Estimated by a model fitted to DFT

{"compound": "Ba2SnO4(001) deposited on As2Se3(010)", "method": "ML-predicted r2SCAN+rVV10", "work of separation [J/m²]": 0.44}
{"compound": "Nb-terminated Nb2AlC(0001) with an Ag(111) overlayer", "method": "ML-predicted r2SCAN+rVV10", "remark": "this method has passed no lab check, and failed one on pairs that react", "work of separation [J/m²]": 3.28}
{"compound": "ZrC(100) deposited on BaZrN2(001)", "method": "ML-predicted r2SCAN+rVV10", "remark": "this method failed a lab check: work of separation", "work of separation [J/m²]": 0.79}
{"compound": "CuAu3(110) deposited on NbGe2(10-10)", "method": "ML-predicted r2SCAN+rVV10", "work of separation [J/m²]": 2.66}
{"compound": "TiSb2(101) deposited on NbC(100)", "method": "ML-predicted r2SCAN+rVV10", "work of separation [J/m²]": 1.31}
{"compound": "CuBS2(103) deposited on RuAl2(111)", "method": "ML-predicted r2SCAN+rVV10", "work of separation [J/m²]": 1.93}
{"compound": "BaTi2O5(10-1) deposited on KErS2(10-14)", "method": "ML-predicted r2SCAN+rVV10", "work of separation [J/m²]": 1.15}
{"compound": "Ti(10-10) deposited on Sr2NI(10-14)", "method": "ML-predicted r2SCAN+rVV10", "remark": "this method failed a lab check: work of separation", "work of separation [J/m²]": 1.83}
{"compound": "AgInS2(101) deposited on cubic CdSe(100)", "method": "ML-predicted r2SCAN+rVV10", "work of separation [J/m²]": 0.56}
{"compound": "Ba2PCl(0001) deposited on Si(111)", "method": "ML-predicted r2SCAN+rVV10", "work of separation [J/m²]": 0.98}
{"compound": "NiSi(001) deposited on LaZn(100)", "method": "ML-predicted r2SCAN+rVV10", "work of separation [J/m²]": 2.97}
{"compound": "YMg(111) deposited on GaGeTe(0001)", "method": "ML-predicted r2SCAN+rVV10", "remark": "this method failed a lab check: work of separation", "work of separation [J/m²]": 1.54}
{"compound": "Pt2Ge(10-11) deposited on Nb2Se(001)", "method": "ML-predicted r2SCAN+rVV10", "work of separation [J/m²]": 1.76}
{"compound": "SrBi2O4(100) deposited on TlCl(110)", "method": "ML-predicted r2SCAN+rVV10", "work of separation [J/m²]": 0.34}
{"compound": "ScRh3(111) deposited on Zr2N2S(0001)", "method": "ML-predicted r2SCAN+rVV10", "remark": "this method failed a lab check: work of separation", "work of separation [J/m²]": 2.57}
{"compound": "LaSe(100) deposited on YVO4(110)", "method": "ML-predicted r2SCAN+rVV10", "remark": "this method failed a lab check: work of separation", "work of separation [J/m²]": 1.11}
{"compound": "Ba2CaWO6(001) deposited on ZnSe(110)", "method": "ML-predicted r2SCAN+rVV10", "work of separation [J/m²]": 0.72}
{"compound": "AlInN2(010) [wurtzite (10-10)] deposited on 4H SiC(11-20)", "method": "ML-predicted r2SCAN+rVV10", "work of separation [J/m²]": 2.63}
{"compound": "TiB(210) with a CuAu(101) overlayer", "method": "ML-predicted r2SCAN+rVV10", "remark": "this method has passed no lab check, and failed one on pairs that react", "work of separation [J/m²]": 3.32}
{"compound": "Pt2Si(101) deposited on LiPb(11-20)", "method": "ML-predicted r2SCAN+rVV10", "work of separation [J/m²]": 1.97}
{"compound": "VNi3(001) deposited on PrScO3(101)", "method": "ML-predicted r2SCAN+rVV10", "remark": "this method failed a lab check: work of separation", "work of separation [J/m²]": 2.33}
{"compound": "CoGe2(201) deposited on V3Si(110)", "method": "ML-predicted r2SCAN+rVV10", "work of separation [J/m²]": 4.26}
{"compound": "ScPO4(100) with an AgMg(110) overlayer", "method": "ML-predicted r2SCAN+rVV10", "remark": "this method failed a lab check: a work of adhesion's change between two substrates", "work of separation [J/m²]": 0.78}
{"compound": "AgScSe2(0001) deposited on Nd2O2S(0001)", "method": "ML-predicted r2SCAN+rVV10", "work of separation [J/m²]": 1.04}